Estimated by a model fitted to DFT

monoclinic HfO2 [P21/c], Mg on Hf's site next to interstitial O | estimated DFT-HSE06 | complex binding energy (> 0 is attractive) for Mg$_{\mathrm{Hf}}^{0}$ + O$_{\mathrm{i}}^{0}$ → (Mg$_{\mathrm{Hf}}$–O$_{\mathrm{i}}$)$^{0}$ 1.41 eV
4H-carborundum, pair made of a missing Si atom and a Sn substitutional on C | ML-estimated DFT-HSE06 (remark: shallow levels aren't counted) | (1+/0) donor level above the valence band 0.85 eV